CaMnSn (P4/nmm), boron substitutional on tin (B_{Sn})
functional: ML-r²SCAN with HSE06 band edges
remark: further charges may be stable
(0/-) level relative to the valence band maximum: 0.05 eV

1L-phosphorene on an antimony(0001) electrode
functional: ML-r²SCAN+rVV10
W_ad (unrelaxed): 0.31 J/m2

V3O5 (R-3m)
functional: ML-r²SCAN+U
remark: without LO-TO splitting
maximum zone-center phonon frequency (no LO-TO splitting): 698 cm-1

MnPt2Ga2 (Pmmn), (0 3 1) slab
functional: ML-r2SCAN meta-GGA
surface energy per unit area: 1.23 J/m2

Pd2Au2Zn (I4/mmm)
functional: ML-HSE06 hybrid DFT
predicted electronic band gap: 0.00 eV

InAsSe (Pnma), (0 0 1) slab, from the bulk band edges
functional: ML-HSE06 hybrid DFT
E_vac − E_VBM: 5.55 eV

In3La4 (R-3m)
functional: ML-r2SCAN meta-GGA
modulus of elasticity in shear: 17.5 GPa

Ga–Ge–As–Te glass (14 at.% Ga, 31 at.% Ge, 35 at.% As and 20 at.% Te)
functional: ML-r²SCAN+rVV10
remark: a learned potential made the glass
energy of formation from the elements: 0.00 eV/atom

Th2Cu6SiTe9 (Cc)
functional: ML-r2SCAN meta-GGA
modulus of elasticity in shear: 24.2 GPa

Gd3Ir2In4 (P-6)
functional: ML-r2SCAN meta-GGA
B_0: 92 GPa

BaAu2O4 (I41/a), nitrogen substitutional on oxygen (N_{O})
functional: ML-r²SCAN with HSE06 band edges
remark: further charges may be stable
(+/0) level relative to the valence band maximum: 0.39 eV

Ge5TeS9 (P-4), antimony substitutional on tellurium (Sb_{Te})
functional: an ML model of the study of a defect (r²SCAN, against HSE06's band edges)
remark: further charges may be stable
ΔH_f of the defect at E_F = E_VBM + E_g/2 in its most favorable growth limit: 0.99 eV

indium phosphide/In0.8125Ga0.1875As0.75P0.25 heterojunction (substrate: In0.375Al0.625As(001))
functional: ML-HSE06+SOC
remark: this method failed a lab check
conduction band lineup (In0.8125Ga0.1875As0.75P0.25 measured from InP): -0.32 eV

crystalline VTa–a-ZrO2 interface
functional: ML-r2SCAN meta-GGA
remark: a learned potential made the glass; this method failed a lab check
metal gate effective work function: 3.66 eV

Sn-B-O-N glass (cation ratio Sn:B = 81:19, N/(N+O) = 0.11)
functional: ML-r²SCAN with HSE06's shift
remark: a learned potential made the glass; this method failed a lab check
predicted optical band gap (Tauc): 2.49 eV

Ba11Zn24GeO36 (Fmm2), (0 1 0) slab
functional: ML-r2SCAN meta-GGA
surface energy per unit area: 0.91 J/m2

zinc selenide/Hg0.125Zn0.875S0.6875Se0.3125 heterojunction (substrate: InP(001))
functional: ML-HSE06+SOC
remark: this method failed a lab check
valence band lineup (ZnSe measured from Hg0.125Zn0.875S0.6875Se0.3125): 0.11 eV

BaAlRuO6 (P312)
functional: ML-HSEsol
predicted electronic band gap: 1.35 eV

amorphous Si19S14Te67
functional: an ML model of a learned potential
density: 4.46 g/cm^3

monoclinic niobium ditelluride (20-1) on a cubic zinc sulfide (110) substrate
functional: ML-r²SCAN+rVV10 with HSE06 band edges
remark: this method failed a lab check
φ_Bn: 1.84 eV

Si-Ba-O-N glass (cation ratio Si:Ba = 76:24, N/(N+O) = 0.77)
functional: ML-r²SCAN+rVV10
remark: a learned potential made the glass
density: 3.75 g/cm^3

CaMg3Br8 (P-1)
functional: ML-r²SCAN and r²SCAN+rVV10
high-frequency dielectric constant ε_∞: 3.23

mullite-type Bi2Al4O9(010)/orthorhombic rhodium(III) sulfide (100)
functional: ML-r²SCAN+rVV10
remark: this method failed a lab check
work of separation (WoS): 0.48 J/m2

1L-GaTe on a rhodium ditelluride electrode
functional: ML-r²SCAN+rVV10
W_ad (unrelaxed): 0.28 J/m2